The numbers that follow are not calculations or measurements: all are machine-learned estimates of what the specified method would give. Some random noise has been added.

When the 1NN complex of Al at an interstitial site with N occupying one Ge site in SiGe, ordered as zinc blende (the real alloy is random) is treated with surrogate HSE06, the binding energy (drop in energy from two distant neutral defects to one neutral pair) is 3.6 eV.
Estimated pairwise binding energy for the Fe-on-Ge substitution immediately neighbouring Y occupying one Ge site in SiGe (F-43m) (remark: all defects neutral) (surrogate HSE06): 1.4 eV.
For the complex binding energy (sum of the two neutral formation energies minus that of the neutral pair) for a complex of Cr substituting for Si and an interstitial Nb atom at nearest-neighbour separation in silicon, the surrogate HSE06 value is 2.5 eV.
Surrogate HSE06 binding energy for substitutional Co on the Ge site and the Nb_Ge substitutional defect on neighbouring sites in Ge (remark: all defects neutral): 2.2 eV.
For an extra F atom between lattice sites added to a vacancy with one N on neighbouring lattice sites in Ge (Fd-3m), the attachment energy (one extra neutral interstitial joining a neutral cluster, positive if bound) expected from surrogate HSE06 is 2.1 eV.
Evaluating the interstitial trapping energy (energy before capture minus energy after, neutral charge states throughout) for the Te2V complex in germanium after capturing an interstitial Ag atom with surrogate HSE06 gives 2.74 eV.
The neutral-pair binding energy obtained with surrogate HSE06 for one Cr atom in an interstitial position and In substituting for Si in adjacent positions in the Si lattice is 1.1 eV.
This section concerns a substitutional Se atom next to the Al_i defect in germanium (remark: all defects neutral), whose defect-defect binding energy in surrogate HSE06 is 1.92 eV.
Note that the surrogate HSE06 binding energy (energy released when two neutral defects form a neutral pair) for a pair of adjacent defects in Ge (Fd-3m) comprising Sr at a site normally held by Ge and a single Zr atom replacing Ge is 2.34 eV.
Surrogate HSE06 | a vacant site bordered by two Mg and two Te in substitutional positions in germanium (remark: all defects neutral) | total binding energy | 6.8 eV
